orthorhombic ordered K0.75Li0.25As (010) surface [Pnma, orthorhombic] by ML-DFT-r2SCAN → ionisation energy 2.31 eV
monoclinic CdBe2SnPN5 (10-2) surface [P21, monoclinic] by ML-r2SCAN+rVV10 → ionisation energy 5.07 eV
Sr4Zr5Si4O22 [C2/m], (311) surface by ML-DFT-r2SCAN → ionisation energy 5.98 eV
Ba2HgI2 [R-3m], (0001) surface by ML-r2SCAN+rVV10 → ionisation energy 5.49 eV
monoclinic Ga2GeSe3 (001) surface [Cc, monoclinic] by ML-r2SCAN+rVV10 → ionisation energy 5.27 eV
orthorhombic MgCN2 (102) surface [Pnnm, orthorhombic] by ML-r2SCAN+rVV10 → ionisation energy 5.67 eV
Ta5NbIr4Pt2Al4Sb2 [C2], (100) surface by ML-DFT-r2SCAN → ionisation energy 4.32 eV
monoclinic BaSrLaTaO6 (010) surface [Pc, monoclinic] by ML-DFT-r2SCAN → ionisation energy 5.32 eV
Sr2Tm2Mg3Ag2As6 [P1], (11-2) surface by ML-r2SCAN+rVV10 (remark: 4f levels left out) → ionisation energy 4.12 eV
monoclinic BaSiGe3AsAu2 (301) surface [P21/c, monoclinic] by ML-r2SCAN+rVV10 → ionisation energy 4.17 eV
orthorhombic LiCuPO4 (010) surface [Pnma, orthorhombic] by ML-r2SCAN+U → ionisation energy 6.72 eV
orthorhombic Sr2ThS4 (100) surface [Pbam, orthorhombic] by ML-r2SCAN+rVV10 → ionisation energy 5.46 eV
Ga2GeO5 [I41/amd], (116) surface by ML-DFT-r2SCAN → ionisation energy 7.67 eV
rhombohedral SrAl2Te2 (10-14) surface [R-3m, rhombohedral] by ML-DFT-r2SCAN → ionisation energy 3.69 eV
tetragonal Li2LaAlS4 (100) surface [I-42m, tetragonal] by ML-DFT-r2SCAN → ionisation energy 6.79 eV
LaOCl [P21/c], (010) surface by ML-r2SCAN+rVV10 → ionisation energy 6.93 eV